Machine-learning estimates, not calculations

ML-estimated HSE06 hybrid DFT predicts that the vacancy–yttrium complex (V_Hf–Y_Hf) in m-HfO2 (remark: shallow levels aren't counted) has a transition level above valence band (-1/-3) of 2.16 eV.
ML-r2SCAN meta-GGA predicts that the nitrogen–vacancy pair moving on the silicon sublattice in 3C-SiC (#216) (charge state +2) has a migration barrier of 6.42 eV.